README: all listed values are machine-learned estimates of what the stated method would give and should not be cited as calculations or measurements. Some random noise has been added.

With exchange and correlation described by estimated HSE06, the pair binding energy (neutral charge states, negative if unbound) for a single Na atom replacing Ga immediately neighbouring the Ba_Ga substitutional defect in zinc-blende GaSb is 1.33 eV.
Property: defect-pair binding energy (all species neutral, positive for attraction); system: a vacant Hf site and Fe substituting for Hf on neighbouring sites in hafnon, HfSiO4; estimated HSE06 value: about 1.4 eV.
With estimated HSE06, the binding energy (drop in energy from two distant neutral defects to one neutral pair) for a pair of adjacent defects in AlAs (F-43m) comprising a single Cr interstitial and Ta substituting for Al is 1.8 eV.
Estimated HSE06 predicts the binding energy (energy released when two neutral defects form a neutral pair) for LaAlO3 with one N atom in an interstitial position sitting right next to the Ni interstitial to be 4.34 eV.
